Surrogate-model predictions for known or invented materials (not calculations).

We ran ML-r²SCAN on monoclinic intermetallic MnPt4In in Cm and found that its lowest plasmon energy is 18.5 eV. We ran ML-HSE06 + SOC on InP/In0.25Al0.75As0.3125P0.6875 on InP(001) and found that its estimated E_g(InP) is 1.39 eV. We ran ML-r2SCAN+rVV10 on Al3NTe3 in P21/c and found that its universal anisotropic index is 1.61. When trigonal intermetallic CaMgIr2Pd2 in P-3m1 is calculated with ML-r²SCAN, the lowest plasmon energy is 11.4 eV. When monoclinic C2O6V in C2/c is calculated with ML-r2SCAN+U and HSE06, the frequency of the strongest IR mode is 1349 cm^-1. We ran ML-r²SCAN on Sr3Zn9Ga2 in Immm and found that its imaginary dielectric function ε_2 (interband only) at 2 eV is 21.2. We ran ML-r²SCAN on orthorhombic intermetallic YIrAl4 in Pmma and found that its elastic constant C13 is 62 GPa. We ran ML-r²SCAN on Fe10Ga4Te3 in P63/m and found that its maximum local magnetic moment is 2.86 Bohr magnetons. We ran ML-r2SCAN+rVV10 shifted to the HSE06 gap on cubic AsRb3Se3 in P2_13 and found that its direct absorption coefficient at 589 nm is 0.0 per μm. When trigonal Tl2NpBr6 (thallium neptunium bromide) in P-31m is calculated with ML-r2SCAN+rVV10, the conduction-band density-of-states effective mass is 13.2 m0. When tetragonal intermetallic La2Au4BaAl3 in P-4m2 is calculated with ML-r²SCAN, the imaginary dielectric function ε_2 (interband only) at 0.75 eV is 47.8. We ran ML-r²SCAN on hexagonal AsB2BiU4 in P-6m2 and found that its ω_p,max is 2.05 eV. When orthorhombic Br2Cu3O2 in Pnma is calculated with ML-r2SCAN+rVV10 shifted to the HSE06 gap, the estimated blueshift of the absorption onset from the bandgap is 0.117 eV. We ran ML-r²SCAN on orthorhombic intermetallic ScCoAl2 in Pnma and found that its elastic constant C66 is 72.6 GPa. When Ba2TaN3 in C2/c (at 300 K) is calculated with ML-r²SCAN, the C_V per unit volume is 1.70 MJ/(m³ K). We ran ML-r²SCAN on hexagonal AgAu3Hf3IrRh in P-6 and found that its daylight transmittance of a 10 nm film is 26.5 %.